formula & theory & remark & Young's modulus [GPa] \\
\hline
a-In2O3-WO3-HfO2 (34.2 mol% In2O3 and 12.1 mol% HfO2, balance WO3) & ML-r2SCAN+rVV10 & a learned potential made the glass & 71 \\
amorphous Al75Ti13Bi7Ni5 oxide & ML-r2SCAN+rVV10 & a learned potential made the glass & 143 \\
a-SnO2-In2O3-GeO2 (28.2 mol% In2O3 and 15.4 mol% GeO2, balance SnO2) & ML-r2SCAN+rVV10 & a learned potential made the glass & 113 \\
amorphous Ge32S46Te22 & ML-r2SCAN+rVV10 & a learned potential made the glass & 18.8 \\